Estimated by a model fitted to DFT

{"formula": "hexagonal GaN(0001)B on Bi2Se3(0001)", "xc": "ML-estimated r2SCAN+rVV10", "work of separation [J/m²]": 0.57}
{"formula": "Pm-3m TiIr3(110) on Cmmm Ta5B6(010)", "xc": "ML-estimated r2SCAN+rVV10", "work of separation [J/m²]": 5.83}
{"formula": "Mo3Ga(100) on NiAl(111)", "xc": "ML-estimated r2SCAN+rVV10", "work of separation [J/m²]": 4.39}
{"formula": "P63/mmc V2AlC(0001) on Pm-3m K3OI(110)", "xc": "ML-estimated r2SCAN+rVV10", "remark": "this method failed a lab check: work of separation", "work of separation [J/m²]": 0.51}